Neural-network predictions for known or invented materials (not calculations)

When Mo3FrO8 (No. 164) is calculated with ML-PBEsol+U, the αe is 27.2 Å³ per formula unit.
We ran ML-r²SCAN on CsAuCr2O8 (No. 14) and found that its Young modulus is 20.8 GPa.
We ran ML-r²SCAN on ZnPt4Sr2Si3 (No. 115) and found that its N(EF) is 0.480 per eV per atom.
When SnMgGd (No. 189) is calculated with ML-r²SCAN, the maximum Drude plasma frequency is 1.82 eV.
We ran ML-r2SCAN+rVV10 on Sn2Be4Ge2As6PN (No. 161) and found that its vib. free energy (200 K) is 37.6 meV per atom.
When Pd3AlTe (Pmc21) is calculated with ML-r²SCAN, the reflectance (λ = 650 nm) is 57.4 %.
We ran ML-r²SCAN on Co5Fe3V3W5Li3Si8 (No. 160) and found that its mass per unit volume is 8.93 g/cm3.
When Mg4Pt2Cu3 (C2/m) is calculated with ML-r²SCAN, the avg. Im ε_inter for λ from 800 to 2500 nm is 38.6.
We ran ML-r2SCAN+rVV10 on Sr3PdTe3 (C2/m) and found that its E_coh with spin-orbit coupling is 4.03 eV per atom.
We ran ML-r²SCAN on Al2Ga (No. 227) and found that its imaginary dielectric function ε2 (interband only) at 5 eV is 1.08.
When YVSi (P4/nmm) is calculated with ML-r²SCAN, the unscreened free-electron (Drude) plasma energy is 3.16 eV.
When BiCu4O3 (P4/nbm) is calculated with ML-r²SCAN, the atomic volume is 13.7 Å³ per atom.
We ran ML-r²SCAN on C12H12O7 (-112) (No. 2) and found that its E − E_VBM of occupied surface states is 0.206 eV.
We ran ML-r²SCAN on digallium trisulfide (No. 62) and found that its r2SCAN band gap before spin-orbit correction is 2.62 eV.
We ran ML-r²SCAN on Ga4ZnRh3Sr2 (No. 115) and found that its spectral width of the indefinite-permittivity range is 0.000 eV.
When Sr4SiSb (No. 123) is calculated with ML-r²SCAN, the C33 is 62 GPa.